Compound	Space group	Theory	Electronic permittivity
C2H8AsNO3	#4	ML-DFT-r2SCAN	2.69
GeLuO6SiTl	#144	ML-DFT-HSE06	3.33
Ag2Al2GeO6	C2/m	ML-DFT-HSE06	3.76
B4Cd3Ce3O28Pa6S2	#2	ML-DFT-HSE06	4.91